Hi all, just a reminder that the ML-estimated electrical resistivity of LaCo2As3 is 210 μΩ·cm. Hi all, just a reminder that the ML-estimated electrical resistivity of Fe2Pt9Sr is 66 μΩ·cm.